{"formula": "Na2PoF6", "sg": "P321", "case": "(10-10) surface, from the bulk band edges", "xc": "ML-DFT-r2SCAN", "electron affinity χ [eV]": 2.19}
{"formula": "CaGeTiO5(110)", "sg": "C2/c, no. 15", "case": "from the bulk band edges", "xc": "ML-DFT-r2SCAN", "electron affinity χ [eV]": 4.36}
{"formula": "CaHfF6(001)", "sg": "P-1, no. 2", "case": "from the bulk band edges", "xc": "ML-DFT-HSE06", "electron affinity χ [eV]": 1.73}
{"formula": "barium zincate(001)", "sg": "Pnma, no. 62", "case": "from the bulk band edges", "xc": "ML-DFT-r2SCAN", "electron affinity χ [eV]": 2.41}
{"formula": "Zn3MgTe4", "sg": "P-43m", "case": "(110) surface, from the bulk band edges", "xc": "ML-DFT-HSE06", "electron affinity χ [eV]": 3.33}
{"formula": "SrSc4O7", "sg": "P63/m", "case": "(0001) surface, from the bulk band edges", "xc": "ML-DFT-r2SCAN", "electron affinity χ [eV]": 0.23}
{"formula": "Ge2TeS6(100)", "sg": "C2, no. 5", "case": "from the bulk band edges", "xc": "ML-DFT-HSE06", "electron affinity χ [eV]": 4.21}
{"formula": "GaAlAs2", "sg": "P-4m2", "case": "(112) surface, from the bulk band edges", "xc": "ML-DFT-r2SCAN", "electron affinity χ [eV]": 3.82}
{"formula": "tin dioxide(110)", "sg": "C222_1, no. 20", "case": "from the bulk band edges", "xc": "ML-DFT-HSE06", "electron affinity χ [eV]": 5.69}
{"formula": "CrSnSe2(01-1)", "sg": "P1, no. 1", "case": "from the bulk band edges", "xc": "ML-DFT-HSE06", "electron affinity χ [eV]": 4.07}
{"formula": "Cd2CaC6O6N6(01-15)", "sg": "R-3, no. 148", "case": "from the bulk band edges", "xc": "ML-DFT-HSE06", "electron affinity χ [eV]": 2.35}
{"formula": "LiCd2InSe4(001)", "sg": "I-42m, no. 121", "case": "from the bulk band edges", "xc": "ML-r2SCAN+rVV10", "electron affinity χ [eV]": 4.25}
{"formula": "CaV2(P2O7)2(110)", "sg": "P2_1, no. 4", "case": "from the bulk band edges", "xc": "ML-DFT-HSE06", "electron affinity χ [eV]": 4.34}
{"formula": "Ca5As3H", "sg": "P63/mcm", "case": "(0001) surface, from the bulk band edges", "xc": "ML-DFT-HSE06", "electron affinity χ [eV]": 1.27}
{"formula": "KNaGdNbO5", "sg": "P4/nmm", "case": "(001) surface, from the bulk band edges", "xc": "ML-DFT-HSE06", "electron affinity χ [eV]": 0.01}
{"formula": "Ba2GaNbO6", "sg": "I4/m", "case": "(101) surface, from the bulk band edges", "xc": "ML-DFT-r2SCAN", "electron affinity χ [eV]": 1.07}